Approximate values from a learned model for known or invented materials (not simulated directly):

At the ML-r²SCAN, over all directions level, C7H8N2 [I-4, #82] shows a conduction-band effective mass of 4 m0. According to ML-r²SCAN, the (11-20) surface of Ba3NdRu2O9 [P63/m] (remark: 4f levels left out) has an E_vac − E_VBM of 3.3 eV. At the ML-r²SCAN+rVV10 level, Cl43Cs14S4Th7U [Fm-3m, #225] (at T = 300 K) shows a monoisotopic lattice thermal conductivity of 0.4 W/(m K). According to ML-r²SCAN+rVV10 with HSE06 band edges, an orthorhombic SrCaGe(100)/cubic Na2S(111) heterostructure has a valence band offset E_v(SrCaGe) − E_v(Na2S) of 3.0 eV. At the ML-HSE06 + spin-orbit coupling level, the interface of ZnSe0.9375Te0.0625 with Si, coherently strained to (001)-oriented InP (remark: this method failed a lab check) shows a conduction band offset E_c(Si) − E_c(ZnSe0.9375Te0.0625) of -0.7 eV. At the ML-r²SCAN+rVV10 level, B2O3(01−11) covered by Cd(0001) (remark: this method failed a lab check) shows an ideal work of separation of 0.3 J/m^2. At the ML-r²SCAN level, Mn5Nb2Ti3 [P4/mmm, #123] shows a compression modulus of 141 GPa. According to ML-r²SCAN+rVV10 with HSE06 band edges, cubic RuAl(100)/monoclinic HfS3(001) (remark: this method failed a lab check) has an electron Schottky barrier of 0.2 eV. At the ML-HSE06 level, AgF4Rh [C2/c, #15] shows an estimated band gap E_g of 3.0 eV. According to ML-HSE06, FGe14H10NO2 [P2_1, #4] has an estimated band gap E_g of 1.8 eV. According to ML-r²SCAN+rVV10 with HSE06 band edges, a fluorite CaF2(111)/cubic SrTiO3(110) heterostructure has a valence band offset E_v(CaF2) − E_v(SrTiO3) of -2.9 eV. According to ML-r²SCAN, a single vanadium impurity atom in Fe (iron) [P6_3/mmc, #194] has an E_sol relative to the pure solute element of -0.4 eV. According to ML-r²SCAN+D3, amorphous Ge33Sb8Si8Se42Te9 (remark: a learned potential made the glass) has a ΔE_f of -0.1 eV/atom. At the ML-r²SCAN level, a (121) slab of orthorhombic perovskite cadmium titanate [Pnma, #62] shows a γ_surf of 1.1 J/m^2. At the ML-r²SCAN level, non-crystalline Mg0.78Ca0.22O0.778N0.148 (remark: a learned potential made the glass) shows a static dielectric constant ε_0 of 12. At the ML-r²SCAN+rVV10 level, a (100) slab of Br2FOSb [Pnma, #62] shows an E_vac − E_VBM of 7.8 eV. According to ML-r²SCAN, a RhBi/GaN(0001) stack has an interface energy per unit area of 1.6 J/m^2. According to ML-r²SCAN+rVV10, non-crystalline 88.1HfO2–3.6Al2O3–8.3SrO (mol%) (remark: a learned potential made the glass) has a Young's modulus (Y) of 139 GPa. According to ML-r²SCAN+rVV10, CoZn2Sn [P42/mnm] has a formation energy from the elements of 0.0 eV/atom. At the ML-HSE06 level, Be2Zn4GaFeP14 [P-1] (remark: without LO-TO splitting) shows an ω_max(Γ) of 566 1/cm. According to ML-r²SCAN, HfLa2Pt2Zr [Imm2, #44] has a bare plasma frequency ω_pl of 3.1 eV. According to ML-r²SCAN with HSE06's shift, amorphous Si29As35Te36 (remark: a learned potential made the glass; this method failed a lab check) has an estimated Tauc gap of 1.0 eV. At the ML-HSE06 + spin-orbit coupling level, the interface of In0.8125Ga0.1875As with In0.875Ga0.125As0.3125P0.6875, coherently strained to (001)-oriented InP (remark: this method failed a lab check) shows a conduction band offset E_c(In0.875Ga0.125As0.3125P0.6875) − E_c(In0.8125Ga0.1875As) of 0.3 eV. At the ML-r²SCAN level, a (101) slab of Ag4CrGa3 [I4/mmm, #139] shows a γ_surf of 0.9 J/m^2. According to an ML model of a dielectric-dependent hybrid + spin-orbit coupling, the interface of YAl0.5Sc0.5O3 with Na0.5Ag0.5SbO3, coherently strained to (001)-oriented SrHfO3 (remark: this method failed a lab check) has a conduction band offset E_c(Na0.5Ag0.5SbO3) − E_c(YAl0.5Sc0.5O3) of -4.0 eV. At the ML-r²SCAN+rVV10 level, amorphous Ni72Hf28 oxynitride with 65% N (remark: a learned potential made the glass) shows an energy of formation of -1.1 eV/atom. According to ML-HSE06 + spin-orbit coupling, Al0.625Ga0.375As/Al0.375Ga0.625As on In0.5625Ga0.4375P(001) (remark: this method failed a lab check) has a valence band offset E_v(Al0.625Ga0.375As) − E_v(Al0.375Ga0.625As) of -0.1 eV. At the ML-r²SCAN level, a (310) slab of PtSiSn [Cmce, #64] shows a γ_surf of 0.8 J/m^2. According to ML-r²SCAN, SiO2/HfO2 (amorphous, oxide dipole layer with Ti/La = 75/25) (remark: a learned potential made the glass; this method failed a lab check; the HfO2 is largely crystalline) has a threshold voltage shift of -0.22 V. According to ML-r²SCAN+rVV10, monolayer PdS2 on Os(0001) has an unrelaxed W_sep of 2.8 J/m^2. At the ML-r²SCAN+rVV10 level, IrO2(101) covered by Tl(0001) (remark: this method failed a lab check) shows an ideal work of separation of 1.6 J/m^2. According to ML-r²SCAN with HSE06's shift, amorphous Zr87Al13 oxide (remark: a learned potential made the glass; this method failed a lab check) has an estimated Tauc gap of 5.1 eV.